Q: What does ML-DFT-r2SCAN give for a (010)-oriented orthorhombic La2SnBi surface (#63)?
A: The electron work function is 3.77 eV.